Surrogate-model predictions

| Crystal | System | Theory | Result |
|---|---|---|---|
| 4H-SiC | Zr at a site normally held by C and one Be atom in place of a host C atom side by side | ML-HSE06 | energy lowering upon pairing, Be_C(-1) + Zr_C(+1) → Be_C–Zr_C(0) 1.92 eV |
| α-quartz SiO2 | complex of Ba substituting for Si and an extra, interstitial Cu atom | surrogate HSE06 | complex binding energy, Ba_Si(0) + Cu_i(+1) → Ba_Si–Cu_i(+1) 2.67 eV |